# Surrogate-model predictions for possibly hypothetical materials (not first-principles results)

At the ML-r2SCAN+rVV10, without spin-orbit coupling, averaged at 300 K, over all directions level, trigonal Sr2RaSb2 [P-3m1] shows a mean hole mass of 1.18 mₑ.
According to ML-r2SCAN+rVV10, orthorhombic SnNaBr3 [Cmcm] has a hole mass of 1.13 m_e.
According to ML-r2SCAN+rVV10, rhombohedral Sn2KRbO3 [R-3m] has a hole mass of 0.321 m_e.
At the ML-r2SCAN+U level, monoclinic Ni9TiGe2O15 [P21/c] shows a hole mass of 3.6 m_e.
At the ML-r2SCAN+rVV10 level, monoclinic Sn3MgSr2Te6 [C2/m] shows a hole mass of 0.317 m_e.
According to ML-r2SCAN+rVV10, Pb2Ta2O7 [Fd-3m] has a hole mass of 1.78 m_e.
According to ML-r2SCAN+rVV10, AgGaTe2 [Pna21] has a hole mass of 0.50 m_e.
According to ML-r2SCAN, tetragonal Li2CsF3 [I4/mmm] has a hole mass of 3.5 m_e.